Neural-network predictions (not first-principles results)

According to an ML model of a dielectric-dependent hybrid with spin–orbit coupling, the NaSbO3/LaScO3 interface, strained to Ba0.5Pb0.5HfO3 (001) (remark: this method failed a lab check) has a valence band lineup (first layer measured from the second layer) of -0.30 eV. According to an ML model of a dielectric-dependent hybrid with spin–orbit coupling, the SrSnO3/BiAl0.25Sc0.75O3 interface, strained to KSbO3 (001) (remark: this method failed a lab check) has a valence band lineup (first layer measured from the second layer) of -1.59 eV. At the ML model of a dielectric-dependent hybrid with spin–orbit coupling level, the AgTa0.25Sb0.75O3/KTa0.75Nb0.25O3 interface, strained to Ba0.5Sr0.5TiO3 (001) (remark: this method failed a lab check) shows a valence band lineup (first layer measured from the second layer) of 0.57 eV. At the ML model of a dielectric-dependent hybrid with spin–orbit coupling level, Sr0.5Pb0.5Zr0.75Hf0.25O3/LaScO3 on Ca0.5Pb0.5HfO3(001) (remark: this method failed a lab check) shows a valence band lineup (first layer measured from the second layer) of 0.82 eV.